Approximate values from a learned model for known or invented materials (not simulated directly)

We ran ML-DFT (r2SCAN) on Cu5Co in Cmmm and found that its bare plasma frequency ωpl is 5.86 eV.

When AgIn2Y2 in P63/mmc is calculated with ML-DFT (r2SCAN), the bare plasma frequency ωpl is 3.13 eV.